Y2BZn2 (No. 12); ML-DFT-r2SCAN; cohesive energy: 3.80 eV/atom
NaPb$_{3}$Te$_{4}$ (No. 65); ML-r2SCAN+rVV10; cohesive energy: 3.03 eV/atom
CsK$_{2}$Cu$_{2}$RhF$_{9}$ (No. 1); ML-DFT-r2SCAN; cohesive energy: 3.84 eV/atom
CsAs4O6F (P6/mmm); ML-r2SCAN+rVV10; cohesive energy: 4.18 eV/atom